ML-r2SCAN gives Sr<sub>2</sub>OBrF (No. 12) an average volume per atom of 23.5 Å³/atom.
ML-r2SCAN predicts that W<sub>2</sub>TaAl<sub>3</sub> (No. 74) has an average volume per atom of 15.3 Å³/atom.
ML-r²SCAN+rVV10 gives Th<sub>2</sub>Ag<sub>3</sub>HgGe<sub>2</sub>Te<sub>8</sub> (No. 123) an average volume per atom of 28.4 Å³/atom.
ML-r²SCAN+U+rVV10 predicts that FrNaMnBr<sub>4</sub> (No. 11) has an average volume per atom of 34.1 Å³/atom.